Compound & Space group & Case & Functional & Remark & Result \\
\hline
rock-salt PaN(110) covered by monoclinic Nb$_{2}$O$_{5}$(100) & - & - & ML-r²SCAN+rVV10 & this method failed a lab check & ideal work of separation (W$_{sep}$) 2.93 J m-2 \\
CsLiCrO$_{4}$ & P2$_{1}$/c, No. 14 & - & ML-DFT-r2SCAN & without LO-TO splitting & ω$_{max}$(Γ) 980 cm⁻¹ \\
Ca3Zr6Si11Ir2N & C2/c & - & ML-DFT-r2SCAN & - & bulk modulus B 129 GPa \\
Co$_{2}$PdAl & Fm$\bar{3}$m, No. 225 & - & ML-DFT-PBEsol & - & resistivity ρ at 300 K 6.6 micro-ohm cm \\
C6H8AgClO2 & P21/c & - & ML-r²SCAN+rVV10 & - & valence-band hole effective mass 4.8 m_0 \\
amorphous Te$_{16.3}$Pb$_{15.5}$Bi$_{8}$O$_{60.2}$ & - & - & ML-r²SCAN with HSE06's shift & a learned potential made the glass; this method failed a lab check & estimated Tauc gap 3.32 eV \\
Cs2NaI3 & Pnma & Te on I's site & an ML model of the study of a defect (r²SCAN+rVV10, against HSE06's band edges) & further charges may be stable & defect formation enthalpy at mid-gap E$_{F}$ under the growth conditions most favourable to the defect 0.78 eV \\
Nb$_{2}$CS$_{2}$/ML HfSe$_{2}$ contact & - & - & ML-r²SCAN+rVV10 & - & unrelaxed work of separation W$_{sep}$ 0.28 J m-2 \\
InGaAs (In fraction 0.25)/AlAsP (P fraction 0.0625) on a (110) GaAs substrate & - & - & ML-HSE06 + spin-orbit coupling & this method failed a lab check & band offset VBM(In$_{0.25}$Ga$_{0.75}$As) − VBM(AlAs$_{0.9375}$P$_{0.0625}$) 0.73 eV \\
Ru$_{8}$Se$_{4}$S$_{3}$O$_{9}$ & I$\bar{4}$2m, No. 121 & v$_{\mathrm{O}}^{0}$, O-rich & ML-r²SCAN+rVV10 & - & ΔE$_{f}$ 3.72 eV \\
KHg$_{2}$InS$_{4}$ & I222, No. 23 & - & ML-DFT-HSE06 & - & electronic contribution to the dielectric constant 5.01 \\
In0.1875Ga0.8125As0.6875Sb0.3125/GaAs0.5625P0.25Sb0.1875 on InP(001) & - & - & ML-HSE06 + spin-orbit coupling & this method failed a lab check & band offset CBM(GaAs$_{0.5625}$P$_{0.25}$Sb$_{0.1875}$) − CBM(In$_{0.1875}$Ga$_{0.8125}$As$_{0.6875}$Sb$_{0.3125}$) 0.14 eV \\
Ac$_{2}$SiO$_{5}$ & P2$_{1}$/c, No. 14 & (012) facet, from the bulk band edges & ML-DFT-HSE06 & - & IP 6.67 eV \\
Zn$_{2}$TaN$_{3}$ & C2/m, No. 12 & Sr$_{\mathrm{Zn}}$ & ML-DD-RSH-CAM & further charges may be stable & (0/-1) defect level above the top of the valence band 2.57 eV \\
Co(0001) on Mg-ended KMgF3(001) (cubic perovskite structure) & - & - & ML-r²SCAN+rVV10 with HSE06 band edges & - & electron injection barrier 4.77 eV \\
Sb solute in Cu at 850 K & - & - & ML-DFT-r2SCAN & - & free energy of solute segregation to grain boundaries -0.71 eV \\